Surrogate-model predictions

Crystal	Symmetry	System	Theory	Remark	Result
GaP	F-43m	migration of interstitial Mo, zinc-blende, charge 0	ML-predicted r2SCAN	-	migration barrier 1.2 eV
wurtzite GaN	P63mc	Si substituting for N immediately neighbouring In substituting for Ga	estimated HSE06	-	energy gain upon In_Ga(0) + Si_N(+1) → In_Ga–Si_N(+1) 0.08 eV
diamond	-	Al_C-Cu_i pair	surrogate HSE06	-	stabilization energy of the pair in Al_C(-1) + Cu_i(-1) → Al_C–Cu_i(-2) -0.1 eV
c-BN	-	single N vacancy paired with the Nb-on-B substitution at nearest-neighbour distance	ML-estimated HSE06	shallow levels aren't counted	transition level below conduction band (+2/+1) 3.65 eV
monoclinic ZrO2	-	Ba on Zr's site next to In on Zr's site	surrogate HSE06	-	defect-pair binding energy for Ba_Zr(-2) + In_Zr(-1) → Ba_Zr–In_Zr(-3) -0.1 eV
2H-WS2	P63/mmc	complex of beryllium substituting for tungsten and a Ta_W substitution	ML-HSE06	shallow levels aren't counted	E_C − ε(-1/-2) 0.65 eV
beta-Ga2O3	-	nearest-neighbour configuration of an extra Li atom between lattice sites and the Zr-on-Ga substitution	ML-estimated HSE06	-	charge-neutral pair binding energy -0.39 eV
Sc2O3	Ia-3	Be interstitial carrying total charge +2, bixbyite	ML-predicted HSE06	-	migration energy 1.9 eV
SiC	F-43m	I hopping via vacancies, 3C, on C's site, paired with a vacancy of C, charge +1	ML-predicted r2SCAN	-	diffusion barrier 5.62 eV
Hf0.5Zr0.5O2 in hafnia's polar orthorhombic form, with Hf and Zr in alternate (001) planes	-	beryllium substituting for zirconium paired with tungsten on the zirconium site	ML-predicted HSE06	-	defect-pair binding energy for Be_Zr(-2) + W_Zr(-1) → Be_Zr–W_Zr(-3) -0.08 eV
monoclinic HfO2	P21/c	Ta substituting for Hf next to substitutional Mo on the Hf site	ML-estimated HSE06	shallow levels aren't counted	location of ε(0/-1) above the valence band edge 4.65 eV
rhombohedral LaAlO3	-	first-neighbour pair formed by Hf on the Al sublattice and the Zr_Al substitutional defect	surrogate HSE06	-	binding energy for all-neutral constituents 0.11 eV
zircon, ZrSiO4	-	Ca on the Zr site beside B replacing a Si atom	estimated HSE06	shallow levels aren't counted	-2/-3 charge-state transition energy above the VBM 2.25 eV
rhombohedral LiTaO3	-	Fe(i) with charge 0	ML-estimated r2SCAN	-	migration barrier 0.87 eV
ZnS	F-43m	interstitial Sr in charge state +2, zinc-blende	surrogate r2SCAN	-	migration enthalpy 1.13 eV
wurtzite AlN	-	1NN complex of W at a site normally held by Al with the Si-on-N substitution	ML-estimated HSE06	shallow levels aren't counted	E_C − ε(+3/+2) 4.96 eV